Machine-learning estimates for real and hypothetical materials (not first-principles results)

V6PdAs in Pm-3, neutral Pd vacancy, Pd-rich | ML-DFT (r2SCAN) | defect formation energy 3.5 eV
Na2PaS3 in C2/m, neutral Pa vacancy, Pa-rich | ML-DFT (r2SCAN) | defect formation energy 3.7 eV
FrBiTeS in P4/nmm, neutral Te vacancy, Te-rich | ML-r2SCAN+rVV10 | defect formation energy 1.9 eV
Sr6MgFe2WO14 in C2, neutral O vacancy, O-rich | ML-r2SCAN+U | defect formation energy 0.8 eV